Surrogate-model predictions

hexagonal PtSn(10-10)/delafossite PtCoO₂(01-12) interface
functional: ML-r2SCAN+rVV10
interfacial work of separation: 1.52 J/m2

cubic YPd₃(110)/tetragonal Ba₂ZrO₄(001) interface
functional: ML-r2SCAN+rVV10
remark: this method failed a lab check: work of separation
interfacial work of separation: 1.13 J/m2

perovskite SrBiO₃(011)/rhombohedral InF₃(01-12) interface
functional: ML-r2SCAN+rVV10
interfacial work of separation: 1.11 J/m2

I41/a BaMoO4(001) on Pm-3m LaAlO3(110)
functional: ML-r2SCAN+rVV10
interfacial work of separation: 1.14 J/m2